# Machine-learning estimates (not calculations)

With ML-RPBE, we obtain for the (11-26) surface of Pd4Ag3H3 [R-3m] an adsorption energy of H by RPBE of -0.13 eV.
Calculations on the (011) surface of Mg11Te4Se8S4 [Cmcm] with ML-RPBE yield an adsorption energy of N by RPBE of 1.24 eV.
Calculations on the (221) face of Mn3O5 [No. 65] with ML-DFT (r2SCAN) yield an adsorption energy of CO by r2SCAN of -0.50 eV.
Calculations on the (10-14) surface of WCuAs2 [P63/mmc] with ML-DFT (r2SCAN) yield an adsorption energy of S by r2SCAN of -1.47 eV.
Calculations on the (110) face of Zn24PaV15O64 [No. 8] with ML-RPBE yield an adsorption energy of H by RPBE of -0.42 eV.
With an ML model of the study of adsorption in HSE06+D4 (starting from r2SCAN+rVV10's structures), we obtain for the (11-20) face of MgCdTe2 [No. 160] an adsorption energy of CO by HSE06+D4 of -0.51 eV.
Calculations on the (112) surface of La2Fe3Ga2 [Cmcm] with an ML model of the study of adsorption in HSE06 (starting from r2SCAN+rVV10's structures) yield an adsorption energy of S by HSE06 of -2.97 eV.
With ML-RPBE, we obtain for the (21-31) face of ScFeB2 [No. 189] an adsorption energy of O by RPBE of -2.28 eV.
Calculations on the (10-2) face of Pt2Si3 [No. 14] with ML-RPBE yield an adsorption energy of C by RPBE of 2.97 eV.
With ML-RPBE, we obtain for the (110) face of Sr3GeN [No. 221] an adsorption energy of OH by RPBE of -1.68 eV.
With ML-DFT (r2SCAN), we obtain for the (100) face of Sr4Bi3 [No. 220] an adsorption energy of CO by r2SCAN of -0.68 eV.
Calculations on the (100) face of Ni3Pd [No. 25] with ML-DFT (r2SCAN) yield an adsorption energy of CO by r2SCAN of -1.87 eV.
Calculations on the (001) surface of CaPtAl3 [I4mm] with ML-DFT (r2SCAN) yield an adsorption energy of C by r2SCAN of 2.56 eV.
Calculations on the (111) face of V5Te2 [No. 5] with ML-DFT (r2SCAN) yield an adsorption energy of O by r2SCAN of -2.55 eV.
With ML-RPBE, we obtain for the (001) surface of Rh5InP2 [I4/mcm] an adsorption energy of O by RPBE of 0.73 eV.
Calculations on the (01-18) face of TiAl4Zn3 [No. 166] with an ML model of the study of adsorption in HSE06+D4 (starting from r2SCAN's structures) yield an adsorption energy of H2O by HSE06+D4 of -0.73 eV.
With ML-DFT (r2SCAN), we obtain for the (001) face of Ni3RhSi4 [No. 6] an adsorption energy of H2O by r2SCAN of -0.75 eV.
With ML-BEEF-vdW, on RPBE's structures, we obtain for the (310) face of Lu2Mn2O7 [No. 227] an adsorption energy of OH by BEEF-vdW of -0.58 eV.
Calculations on the (010) surface of Rb2Pt2Ge [Cmc21] with ML-RPBE yield an adsorption energy of H by RPBE of -0.20 eV.
With ML-DFT (r2SCAN), we obtain for the (110) surface of Ag2TeS3 [C2/c] an adsorption energy of H by r2SCAN of 0.28 eV.
Calculations on the (110) face of TiFe3As4 [No. 6] with ML-BEEF-vdW, on RPBE's structures yield an adsorption energy of H by BEEF-vdW of -0.18 eV.
Calculations on the (111) surface of CoPd3 [Pm-3m] with an ML model of the study of adsorption in HSE06 (starting from r2SCAN's structures) yield an adsorption energy of CO by HSE06 of -1.66 eV.
With an ML model of the study of adsorption in HSE06 (starting from r2SCAN's structures), we obtain for the (10-10) face of Ge3MoN3 [No. 189] an adsorption energy of H by HSE06 of -0.87 eV.
Calculations on the (311) surface of La6AgBi2RuAu [Pmma] with ML-RPBE yield an adsorption energy of OH by RPBE of -1.97 eV.
With ML-RPBE, we obtain for the (20-21) face of Hf3Ti [No. 194] an adsorption energy of Cl by RPBE of -2.56 eV.
Calculations on the (100) face of InSb2Se [No. 123] with ML-RPBE yield an adsorption energy of OH by RPBE of 0.37 eV.
Calculations on the (110) face of VMo3 [No. 225] with ML-RPBE yield an adsorption energy of O by RPBE of -1.72 eV.
Calculations on the (105) face of BaYAlO4 [No. 107] with an ML model of the study of adsorption in HSE06+D4 (starting from r2SCAN's structures) yield an adsorption energy of F by HSE06+D4 of -0.39 eV.
With an ML model of the study of adsorption in HSE06 (starting from r2SCAN's structures), we obtain for the (001) face of Zr4SiC2 [No. 63] an adsorption energy of F by HSE06 of -3.11 eV.
With ML-RPBE, we obtain for the (001) face of MgFeSb [No. 67] an adsorption energy of Cl by RPBE of -1.45 eV.
With ML-RPBE, we obtain for the (010) face of Na2PdTeS [No. 8] an adsorption energy of CO by RPBE of -0.56 eV.
With ML-RPBE, we obtain for the (110) surface of Mn7Cr14Ga3N6 [P212121] an adsorption energy of OH by RPBE of -1.09 eV.